Estimated by a model fitted to DFT

rhombohedral Cr2O3 (10-11) grown on orthorhombic SrHfO3 (001) by estimated r²SCAN+rVV10 => work of separation 1.88 J/m²
cubic NaI (100) grown on monoclinic CaAl4O7 (100) by estimated r²SCAN+rVV10 => work of separation 0.55 J/m²
TiN (001)/ZrC (001) by estimated r²SCAN+rVV10 (remark: this method has passed no lab check, and failed one on pairs that react) => work of separation 1.44 J/m²
Im-3m Cs(110) on Fm-3m ScN(100) by estimated r²SCAN+rVV10 (remark: this method failed a lab check: work of separation) => work of separation 0.37 J/m²
orthorhombic NiB (010) grown on monoclinic XeF3 (11-1) by estimated r²SCAN+rVV10 (remark: this method failed a lab check: work of separation) => work of separation 2.8 J/m²
R32 Ni3Se2(10-11) on Pm-3m Pd3Sn(110) by estimated r²SCAN+rVV10 => work of separation 1.97 J/m²
cubic Co2FeAl (111) grown on hexagonal PtSb (10-11) by estimated r²SCAN+rVV10 => work of separation 3.27 J/m²
Fd-3m ZnGa2O4(100) on R-3m LaCuO2(01-12) by estimated r²SCAN+rVV10 => work of separation 1.63 J/m²